crystal & space group & system & method & E$_{surf}$ [J/m2] \\
\hline
strontium rhodium oxide (Sr$_{3}$RhO$_{5}$) & Immm & (012) face & ML-r²SCAN & 1.09 \\
hafnium cobalt antimonide (HfCoSb) & Pnma & (013) face & ML-r²SCAN & 1.36 \\